Estimates for ideal, clean interfaces

orthorhombic IrSi(101)/cubic MgPd(110) interface by ML-estimated r²SCAN+rVV10 => work of interfacial separation 3 J/m2
B-terminated HfB2(0001) (aluminium diboride structure)–Ni(001) interface by ML-estimated r²SCAN+rVV10 (remark: this method has passed no lab check, and failed one on pairs that react) => work of separation (WoS) 5.4 J/m2
P4/nmm LaOF(001) on F-43m ZnS(110) by ML-estimated r²SCAN+rVV10 => work of interfacial separation 0.9 J/m2
NbN(001) (rock salt structure)–Cu(111) interface by ML-estimated r²SCAN+rVV10 (remark: this method has passed no lab check, and failed one on pairs that react) => work of separation (WoS) 2.1 J/m2
Pnnm FeAs2(010) on P-31m PbSb2O6(10-11) by ML-estimated r²SCAN+rVV10 => work of interfacial separation 1 J/m2
Im-3m Mo(100) on Fm-3m PbTe(111) by ML-estimated r²SCAN+rVV10 (remark: this method failed a lab check: work of separation) => work of interfacial separation 2.5 J/m2
tetragonal NbAs(001)/monoclinic HfS3(001) interface by ML-estimated r²SCAN+rVV10 (remark: this method failed a lab check: work of separation) => work of interfacial separation 3.2 J/m2
Pm-3m ScPt3(111) on I4/mcm Nb5Si3(101) by ML-estimated r²SCAN+rVV10 => work of interfacial separation 4.1 J/m2
tetragonal Cu2ZnSiTe4(110)/orthorhombic BaZnF4(010) interface by ML-estimated r²SCAN+rVV10 => work of interfacial separation 0.4 J/m2
tetragonal RbAgO(110)/trigonal TiS2(0001) interface by ML-estimated r²SCAN+rVV10 => work of interfacial separation 0.5 J/m2
cubic PbSe(100)/trigonal MgI2(0001) interface by ML-estimated r²SCAN+rVV10 => work of interfacial separation 0.2 J/m2
Fm-3m VH2(111) on P6/mmm YCo5(10-10) by ML-estimated r²SCAN+rVV10 => work of interfacial separation 2.9 J/m2
AlB2-type YbSi2(10-11)/tetragonal TiAlN2(110) [rock salt (100)] interface by ML-estimated r²SCAN+rVV10 => work of interfacial separation 1.1 J/m2
tetragonal TiAl(110)/L-Mg2NF(100) interface by ML-estimated r²SCAN+rVV10 (remark: this method failed a lab check: work of separation) => work of interfacial separation 1.5 J/m2
orthorhombic TiSi(210)/cubic YSb(100) interface by ML-estimated r²SCAN+rVV10 => work of interfacial separation 1.4 J/m2
cubic HoTl(111)/tetragonal Ta3B2(111) interface by ML-estimated r²SCAN+rVV10 => work of interfacial separation 3.3 J/m2
tetragonal Sn(100)/hexagonal Co(10-10) interface by ML-estimated r²SCAN+rVV10 => work of interfacial separation 2.7 J/m2
cubic Ca3BiN(110)/orthorhombic LaYO3(100) interface by ML-estimated r²SCAN+rVV10 => work of interfacial separation 0.8 J/m2
P63/mmc WB2(0001) on Pm-3n Nb3Au(110) by ML-estimated r²SCAN+rVV10 => work of interfacial separation 5.1 J/m2
Fm-3m Cu(110) on P-6m2 WN(0001) by ML-estimated r²SCAN+rVV10 => work of interfacial separation 4.5 J/m2
cubic Laves phase YRh2(111)/rhombohedral NaScO2(0001) interface by ML-estimated r²SCAN+rVV10 (remark: this method failed a lab check: work of separation) => work of interfacial separation 2.1 J/m2
D03 Fe3Si(110)/monoclinic TaS3(10-2) interface by ML-estimated r²SCAN+rVV10 => work of interfacial separation 1.5 J/m2
hexagonal Ti(10-10)/bct In(101) interface by ML-estimated r²SCAN+rVV10 => work of interfacial separation 2.9 J/m2
R-3m Y2C(0001) on Fm-3m SrTe(100) by ML-estimated r²SCAN+rVV10 (remark: this method failed a lab check: work of separation) => work of interfacial separation 0.8 J/m2